Learned estimates of DFT results

ML-r2SCAN gives the Ta3Nb/a-HfO2 interface, interfacial oxygen 7 nm⁻² (remark: a learned potential made the glass) a work of separation W_sep without relaxation of 3.02 J/m².

ML-r2SCAN gives the CoSn/a-HfO2 interface (remark: a learned potential made the glass) a work of separation W_sep without relaxation of 0.39 J/m².

ML-r2SCAN predicts that the crystalline Os/a-ZrO2 interface (remark: a learned potential made the glass) has a work of separation W_sep without relaxation of 1.74 J/m².

ML-r2SCAN gives the PbPt3/a-HfSiO4 interface (remark: a learned potential made the glass) a work of separation W_sep without relaxation of 0.45 J/m².

ML-r2SCAN predicts that the BaIr/a-SiO2 interface (remark: a learned potential made the glass) has a work of separation W_sep without relaxation of 1.88 J/m².

ML-r2SCAN gives crystalline Mo3WN4 on amorphous HfO2 with 7 O/nm² between them (remark: a learned potential made the glass) a work of separation W_sep without relaxation of 3.59 J/m².

ML-r2SCAN gives crystalline TaVC2 on amorphous Al2O3 (remark: a learned potential made the glass) a work of separation W_sep without relaxation of 1.18 J/m².

ML-r2SCAN gives the MoCu/a-Al2O3 interface (remark: a learned potential made the glass) a work of separation W_sep without relaxation of 1.36 J/m².

ML-r2SCAN gives the ZrPt/a-Al2O3 interface (remark: a learned potential made the glass) a work of separation W_sep without relaxation of 2.86 J/m².

ML-r2SCAN gives the Sr3Ir/a-HfO2 interface, interfacial oxygen 2 nm⁻² (remark: a learned potential made the glass) a work of separation W_sep without relaxation of 2.66 J/m².

ML-r2SCAN gives the BaNb/a-SiO2 interface (remark: a learned potential made the glass) a work of separation W_sep without relaxation of 2.49 J/m².

ML-r2SCAN gives the Fe3Ir/a-Al2O3 interface (remark: a learned potential made the glass) a work of separation W_sep without relaxation of 1.97 J/m².

ML-r2SCAN predicts that Cu3Ga on amorphous HfO2 with 4.5 O/nm² between them (remark: a learned potential made the glass) has a work of separation W_sep without relaxation of 2.90 J/m².

ML-r2SCAN gives the ReSi/a-ZrO2 interface (remark: a learned potential made the glass) a work of separation W_sep without relaxation of 1.80 J/m².

ML-r2SCAN gives the crystalline NbTiN2/a-HfO2 interface, interfacial oxygen 2 nm⁻² (remark: a learned potential made the glass) a work of separation W_sep without relaxation of 3.52 J/m².

ML-r2SCAN predicts that the largely disordered CdTi/a-HfO2 interface (remark: a learned potential made the glass) has a work of separation W_sep without relaxation of 2.80 J/m².